Machine-learning estimates, not calculations

| Compound | Symmetry | System | Theory | Remark | Result |
|---|---|---|---|---|---|
| zinc-blende ZnS | - | nearest-neighbor pair of Sc substituting for Zn and Sc replacing a Zn atom | surrogate HSE06 | shallow levels aren't counted | ε(+2/+1) measured down from the conduction band edge 0.8 eV |
| α-Al2O3 | - | Re atom occupying an Al site beside N at an O site | ML-estimated HSE06 | shallow levels aren't counted | CBM-referenced depth of ε(-2/-3) 0.16 eV |
| crystalline InGaZnO4, with Ga and Zn ordered in rows | - | vacant In site with the Be_In substitutional defect as its nearest neighbour | estimated HSE06 | shallow levels aren't counted | -3/-4 thermodynamic level below the CBM 0.73 eV |
| 3C-SiC | F-43m | S on the C sublattice next to N on the Si sublattice | ML-predicted HSE06 | shallow levels aren't counted | transition level below conduction band (+1/0) 0.31 eV |
| cassiterite (SnO2) | - | Sb occupying one Sn site directly beside interstitial Mn | surrogate HSE06 | shallow levels aren't counted | +4/+3 thermodynamic level below the CBM 1.98 eV |
| wurtzite GaN | P63mc | C on Ga's site next to interstitial Ga | ML-predicted HSE06 | shallow levels aren't counted | distance of the +1/0 level below the conduction band 0.32 eV |
| rutile GeO2 | - | F at a site normally held by O next to a single Fe interstitial | ML-estimated HSE06 | shallow levels aren't counted | distance of the +4/+3 level below the conduction band 3.41 eV |
| monoclinic Ga2O3 | - | Cl_O-Re_Ga complex | surrogate HSE06 | shallow levels aren't counted | depth of the +3/+2 level below the CBM 2.18 eV |
| β-Si3N4 | P63/m | boron at a silicon site next to tin replacing a silicon atom | estimated HSE06 | shallow levels aren't counted | distance of the -1/-3 level below the conduction band 1.09 eV |
| BN | F-43m | Be atom at an interstitial site paired with a F_i interstitial | ML-predicted HSE06 | shallow levels aren't counted | E_C − ε(+1/0) 0.91 eV |
| zinc-blende InP | - | Ti on In's site next to interstitial C | surrogate HSE06 | shallow levels aren't counted | charge transition level (0/-1) below the conduction band minimum 0.2 eV |
| monoclinic HfO2 | P21/c | 1NN complex of a single In atom replacing Hf with an interstitial Fe atom | surrogate HSE06 | shallow levels aren't counted | CBM-referenced depth of ε(+3/+2) 4.64 eV |
| bulk 2H-WS2 | - | Sb_W-Sc_W pair | ML-predicted HSE06 | shallow levels aren't counted | ε(-1/-2) measured down from the conduction band edge 1.12 eV |
| wurtzite BeO | P63mc | Cl on O's site next to Sc on Be's site | ML-HSE06 | shallow levels aren't counted | transition level below conduction band (-1/-2) 0.81 eV |
| diamond (C) | - | Al on C's site next to Au on C's site | surrogate HSE06 | shallow levels aren't counted | E_C − ε(+2/+1) 5.12 eV |
| alpha-SnO | P4/nmm | O vacancy beside Mo substituting for Sn | surrogate HSE06 | shallow levels aren't counted | transition level below conduction band (+1/0) 0.08 eV |
| wurtzite ZnO | - | Nb_Zn-Cu_i pair | surrogate HSE06 | shallow levels aren't counted | +3/+2 thermodynamic level below the CBM 1.05 eV |
| zinc-blende GaP | - | H_i defect paired with the Se-on-P substitution at nearest-neighbour distance | ML-estimated HSE06 | shallow levels aren't counted | charge transition level (+2/0) below the conduction band minimum 1.58 eV |
| 2H-MoS2 | - | F at an interstitial site and one Te atom in place of a host S atom side by side | ML-estimated HSE06 | shallow levels aren't counted | 0/-1 transition level relative to the CBM (downward) 1.3 eV |
| silicon | - | aluminum atom occupying a silicon site paired with chlorine at a silicon site | ML-predicted HSE06 | shallow levels aren't counted | +1/0 level below the conduction band minimum 0.26 eV |
| wurtzite AlN | - | Cl on N's site next to interstitial H | ML-HSE06 | shallow levels aren't counted | energy of the +1/-1 transition below the conduction band bottom 0.21 eV |
| zinc-blende GaAs | - | Ge_Ga substitutional defect and the N-on-As substitution on neighbouring sites | surrogate HSE06 | shallow levels aren't counted | charge transition level (+1/0) below the conduction band minimum 0.26 eV |
| antiferrodistortive SrTiO3 | - | Se on O's site next to Zn on Sr's site | ML-HSE06 | shallow levels aren't counted | CBM-referenced depth of ε(+2/0) 2.04 eV |
| fluorite CaF2 | - | nearest-neighbour pair of one As atom in place of a host Ca atom and Y occupying one Ca site | ML-predicted HSE06 | shallow levels aren't counted | 0/-2 transition level relative to the CBM (downward) 1.98 eV |
| Hf0.5Zr0.5O2 in hafnia's polar orthorhombic form, with Hf and Zr in alternate (001) planes | - | Al_Hf-Li_i pair | ML-HSE06 | shallow levels aren't counted | +1/0 transition level relative to the CBM (downward) 4.85 eV |
| 2H-WSe2 | P63/mmc | C on Se's site next to Zn on W's site | ML-HSE06 | shallow levels aren't counted | transition level below conduction band (-1/-2) 0.66 eV |
| zinc-blende SiGe | F-43m | Be_Si-V_Si complex, an ordered alloy | ML-predicted HSE06 | shallow levels aren't counted | energy of the 0/-1 transition below the conduction band bottom 0.81 eV |